{"formula": "MgSeO₄", "sg": "Cmcm", "case": "Hᵢ", "xc": "ML-HSE06 hybrid DFT", "remark": "further charges may be stable", "transition level above valence band (+1/0) [eV]": 3.56}
{"formula": "BaIn₂PtO₅", "sg": "P4/mbm", "case": "Zr_{In}", "xc": "ML-r2SCAN with HSE06 band edges", "remark": "further charges may be stable", "transition level above valence band (+1/0) [eV]": 1.91}
{"formula": "YScTe₃", "sg": "P2₁/m", "case": "V_{Te}", "xc": "ML-HSE06 hybrid DFT", "remark": "further charges may be stable", "transition level above valence band (+1/0) [eV]": 0.88}
{"formula": "YVO₄", "sg": "Cmcm", "case": "Mg_{Y}", "xc": "ML-r2SCAN with HSE06 band edges", "remark": "further charges may be stable", "transition level above valence band (+1/0) [eV]": 1.01}
{"formula": "SrGa₄O₇", "sg": "P6₃/m", "case": "V_{O}", "xc": "ML-HSE06 hybrid DFT", "remark": "further charges may be stable", "transition level above valence band (+1/0) [eV]": 3.06}
{"formula": "Mg₂HgTeSeS", "sg": "Cmc2₁", "case": "Liᵢ", "xc": "ML-r2SCAN+rVV10 with HSE06 band edges", "remark": "further charges may be stable", "transition level above valence band (+1/0) [eV]": 2.09}
{"formula": "AlN", "sg": "P63mc", "case": "interstitial Al", "xc": "ML-HSE06 hybrid DFT", "remark": "further charges may be stable", "transition level above valence band (+1/0) [eV]": 5.06}
{"formula": "BaTeO₄", "sg": "I4₁/a", "case": "Ag_{O}", "xc": "ML-r2SCAN with HSE06 band edges", "remark": "further charges may be stable", "transition level above valence band (+1/0) [eV]": 2.98}
{"formula": "CaMg₃(CO₃)₄", "sg": "R32", "case": "I_{O}", "xc": "ML-r2SCAN with HSE06 band edges", "remark": "further charges may be stable", "transition level above valence band (+1/0) [eV]": 4.36}
{"formula": "spinel Er₂MgSe₄", "case": "Sb_{Se}", "xc": "ML-HSE06 hybrid DFT", "remark": "further charges may be stable; 4f levels left out", "transition level above valence band (+1/0) [eV]": 0.81}
{"formula": "Nb₄ZnH₂Se₂O₁₈", "sg": "P312", "case": "Ga_{Zn}", "xc": "ML-HSE06 hybrid DFT", "remark": "further charges may be stable", "transition level above valence band (+1/0) [eV]": 3.58}
{"formula": "NaHoO₂", "sg": "P2₁/c", "case": "Naᵢ", "xc": "ML-HSE06 hybrid DFT", "remark": "further charges may be stable; 4f levels left out", "transition level above valence band (+1/0) [eV]": 5.07}
{"formula": "NbSeCl3", "sg": "P2/c", "case": "interstitial H", "xc": "ML-HSE06 hybrid DFT", "remark": "further charges may be stable", "transition level above valence band (+1/0) [eV]": 0.73}
{"formula": "LaCuHf₂N₄", "sg": "Cmcm", "case": "Nb_{Hf}", "xc": "ML-r2SCAN with HSE06 band edges", "remark": "further charges may be stable", "transition level above valence band (+1/0) [eV]": 0.86}
{"formula": "C₁₁H₁₂N₄O", "sg": "P1̄", "case": "Oᵢ", "xc": "ML-HSE06 hybrid DFT", "remark": "further charges may be stable", "transition level above valence band (+1/0) [eV]": 0.43}
{"formula": "CaH₂", "sg": "Pnma", "case": "Gd_{Ca}", "xc": "ML-r2SCAN with HSE06 band edges", "remark": "further charges may be stable; 4f levels left out", "transition level above valence band (+1/0) [eV]": 3.80}